Surrogate-model predictions

When Pnnm CuSe2(010) on P213 FeSi(110) is calculated with ML-r2SCAN+rVV10 (remark: this method failed a lab check: work of separation), the interface separation energy is 1.81 J m⁻². When P42/mnm SnO2(110) on Pnma GaO2H(100) is calculated with ML-r2SCAN+rVV10, the interface separation energy is 1.19 J m⁻².